RaLaCoO4 (Cm) by ML-r2SCAN+U => interband ε2 (0.75 eV) 2.38
Co3Te2Se (Imm2) by ML-r²SCAN => interband ε2 (0.75 eV) 20.9